Estimated by a model fitted to DFT

- bcc K(100)/monoclinic YTaO4(001) interface: ML-predicted r2SCAN+rVV10 (remark: this method failed a lab check: work of separation) work of separation W_sep 0.57 J m-2